# Values estimated by a neural network for known or invented materials

crystal & symmetry & functional & result \\
\hline
Li7Se4(112) surface & No. 139 & ML-RPBE & RPBE-calculated adsorption energy E_ads for OOH 3.61 eV \\
Ti2NbC(100) surface & No. 12 & an ML model of the study of adsorption in HSE06+D4 (starting from r2SCAN's structures) & HSE06-D4 E_ad of H -1.46 eV \\